Estimates, from a fitted model

Columns: ML-estimated tensile modulus [GPa]; ML-estimated Debye temperature Θ_D [K]; ML-estimated shear modulus [GPa]
Co3AuN (Pm-3m) | 210 332 80
K2.09Zn1.06Sn0.855Si0.095Se4 | 31 182 12.3
Nb1.13Hf1.87 | 70 158 26.3
K0.66Sr0.34As2Fe2 | 74 256 29.4
Ta0.9Ti0.1C | 523 616 224
NdN2P2 | 160 448 64
HfNbTaZrMoC5 | 460 612 193
Li3Ca3Ni4N4 (Immm) | 110 408 44.1
Er6InAl7Fe2Ge4 | 140 331 57
VN2 (P6_422) | 410 833 169
V0.67Ta0.33 | 130 293 47.9
Ti0.23O0.77C | 38 353 15.1
LaHo2Nb0.85Ta0.15O7 (Cmcm) | 190 429 76
LaGdN2 | 190 383 76
Zr1.79Ni2Sn1.21 | 180 357 68
Y0.7Gd0.3 | 58 208 23.4
Ti0.92Hf0.08N | 460 775 189
ScN2 | 300 719 115
TaSi | 300 406 113
Hf4GaN3 | 300 413 121
Tb2ScNbO7 | 210 477 83
Sn5PtAu4 | 78 172 26.1
Ca5GaNb2 | 44 236 17.6
KTaCoO4 | 110 356 44.2